Predictions of a model fitted to DFT for real and hypothetical materials:

Compound; Symmetry; Case; Functional; Remark; Result
cubic CsBr(110) slab; Pm-3m; -; ML-r2SCAN; -; ionization energy 5.60 eV
trigonal TiCr2Ag2Se6; P-31m; point defect V_Ag⁰, Ag-rich regime; ML-r2SCAN; -; E_form 0.04 eV
LaLu0.75Sc0.25O3/KNb0.25Ta0.75O3 interface, strained to CaHfO3 (001); -; -; an ML model of a dielectric-dependent hybrid + SOC; this method failed a lab check; valence band offset ΔEv (positive if lower in the second layer) 0.42 eV
CaCr3Si; P4mm; (103) surface; ML-r2SCAN; -; WF 3.59 eV
KBiO2; Pbcm; -; ML-r2SCAN; -; mh* 2.85 m₀
Os(0001) on Na2O(110); -; -; ML-r2SCAN+rVV10 with HSE06 band edges; -; n-type Schottky barrier 0.80 eV
orthorhombic CuPtPd14; Amm2; -; ML-r2SCAN; -; bulk resistivity at room temperature 16.7 uOhm cm
Cu(111) on Ta-ended Ta2AlC(0001) (211 MAX structure); -; -; ML-r2SCAN+rVV10; this method failed a lab check; interfacial work of separation 4.43 J/m2
La91As9 metallic glass; -; -; ML-r2SCAN with HSE06's shift; "a learned potential made the glass; this method failed a lab check"; estimated E_Tauc 2.25 eV
R-3m SrSn2As2(0001) on F-43m NbRuSb(100); -; -; ML-r2SCAN+rVV10; this method failed a lab check; interfacial work of separation 1.47 J/m2
cubic Ag6HfY3NaS10; P-43m; temperature: 300; ML-r2SCAN; -; Tr(κL)/3 of the isotopically pure material at room temperature (BTE, r2SCAN functional) 0.60 W/(m K)
orthorhombic YbNdS3(100) slab; Cmcm; -; ML-rev-vdW-DF2; 4f levels left out; ionization energy 5.80 eV
rhombohedral Nb; R-3m; dilute Zn solute; ML-r2SCAN+rVV10; -; solution enthalpy referenced to the pure solute element -0.04 eV
K2LaBiO4; P2/m; -; ML-r2SCAN+U and PBEsol+U; -; εs 37.0
stannite-type SnCdCu2Te4; -; point defect Al_Sn, in the growth environment that most promotes this defect; ML-r2SCAN+rVV10 with HSE06 band edges; further charges may be stable; formation energy ΔEf with the Fermi level at the center of the bandgap 0.09 eV
Y5AlSe4; I4/m; -; ML-PBEsol + SOC; -; bulk resistivity at room temperature 26.5 uOhm cm
trigonal Er2Cs3I3Cl6; P-3m1; -; ML-r2SCAN+rVV10; -; ΔHf -2.33 eV/atom
amorphous Ni36Fe26Co22B16; -; -; ML-r2SCAN; "a learned potential made the glass; the modulus is about 15% above a fully relaxed glass's"; tensile modulus 149 GPa
monoclinic AgTiO5Ta(110) slab; C2/c; from the bulk band edges; ML-HSE06; -; ionization energy 7.50 eV
a-Ge27Si11S62; -; -; ML-r2SCAN+D3; a learned potential made the glass; estimated gap without tail states 2.34 eV
ScAsS4; Ibca; Co on Sc's site, in the growth that favours it most; ML-r2SCAN+rVV10 with HSE06 band edges; further charges may be stable; formation energy ΔEf with the Fermi level at the center of the bandgap 1.22 eV
rhombohedral Ga2InYBr6; R3; -; ML-r2SCAN+rVV10; -; conduction-band effective mass 1.56 m₀
monoclinic NiLaTeO6; C2; -; ML-r2SCAN+U; -; mh* 5.1 m₀
rhombohedral CoY2Te; R3m; -; ML-r2SCAN+rVV10; -; bare plasma frequency ωpl 1.75 eV